Machine-learning estimates, not calculations

When FePt (001) grown on RuGe (110) is calculated with surrogate r2SCAN+rVV10 (remark: this method failed a lab check: work of separation), the work of separation is 3.86 J/m2.
We ran surrogate r2SCAN+rVV10 on R-3m PtCoO2(0001) on Fm-3m Co(110) and found that its work of separation is 5.51 J/m2.
We ran surrogate r2SCAN+rVV10 on Ga2AsP (001) [zincblende (100)] grown on MgIn2S4 (100) and found that its work of separation is 0.94 J/m2.
We ran surrogate r2SCAN+rVV10 on I4/mmm ZrH2(112) on P3221 SiO2(10-11) (remark: this method failed a lab check: work of separation) and found that its work of separation is 2.6 J/m2.
We ran surrogate r2SCAN+rVV10 on Pm-3m ScRh3(110) on R3c BiAlO3(11-20) (remark: this method failed a lab check: work of separation) and found that its work of separation is 3.13 J/m2.
We ran surrogate r2SCAN+rVV10 on RbPrSe2 (0001) grown on AgAlTe2 (101) and found that its work of separation is 0.28 J/m2.
We ran surrogate r2SCAN+rVV10 on K(110) on GeO2(110) (rutile structure) (remark: this method failed a lab check: a work of adhesion's change between two substrates) and found that its work of separation is 1.15 J/m2.
When CuScO2 (11-20) grown on SrCN2 (01-12) is calculated with surrogate r2SCAN+rVV10, the work of separation is 1.22 J/m2.
We ran surrogate r2SCAN+rVV10 on Tc (10-11) grown on CuAu (110) and found that its work of separation is 4.15 J/m2.
We ran surrogate r2SCAN+rVV10 on Ti2GaN (0001) grown on Ca3WO6 (001) (remark: this method failed a lab check: work of separation) and found that its work of separation is 2.56 J/m2.
We ran surrogate r2SCAN+rVV10 on MoB2 (10-14) grown on Cu3TaS4 (100) (remark: this method failed a lab check: work of separation) and found that its work of separation is 1.34 J/m2.
We ran surrogate r2SCAN+rVV10 on Ba2HfS4 (001) grown on Bi2O2Se (112) and found that its work of separation is 0.55 J/m2.
We ran surrogate r2SCAN+rVV10 on Pd2Ge (10-10) grown on RbBr (110) (remark: this method failed a lab check: work of separation) and found that its work of separation is 0.57 J/m2.
We ran surrogate r2SCAN+rVV10 on Ti2AlN (0001) grown on Hf5Te4 (100) and found that its work of separation is 2.06 J/m2.
When AuSn (0001) grown on TmMg (100) is calculated with surrogate r2SCAN+rVV10, the work of separation is 3.44 J/m2.
When ScAlO3 (110) grown on SrCaGe (100) is calculated with surrogate r2SCAN+rVV10, the work of separation is 1.6 J/m2.
We ran surrogate r2SCAN+rVV10 on Pnma PbCl2(100) on F-43m CdSe(100) and found that its work of separation is 0.46 J/m2.
We ran surrogate r2SCAN+rVV10 on Sc2Te3 (001) grown on CdTe (110) and found that its work of separation is 0.33 J/m2.
When YAg (100) grown on Ag3Sn (001) is calculated with surrogate r2SCAN+rVV10, the work of separation is 2.49 J/m2.
When R-3c Al2O3(01-12) on Pm-3m Ca3BiN(100) is calculated with surrogate r2SCAN+rVV10, the work of separation is 1.62 J/m2.
We ran surrogate r2SCAN+rVV10 on Pbam Ca2SnO4(010) on P-4m2 InGaP2(100) [zincblende (110)] and found that its work of separation is 1.67 J/m2.
We ran surrogate r2SCAN+rVV10 on P4/mcc TaTe4(100) on Fm-3m Pt(110) and found that its work of separation is 1.98 J/m2.
When Ni3S2 (01-12) grown on PtCoO2 (01-12) is calculated with surrogate r2SCAN+rVV10, the work of separation is 2.09 J/m2.
We ran surrogate r2SCAN+rVV10 on Pt3Si (110) grown on GaPO4 (0001) (remark: this method failed a lab check: work of separation) and found that its work of separation is 1.81 J/m2.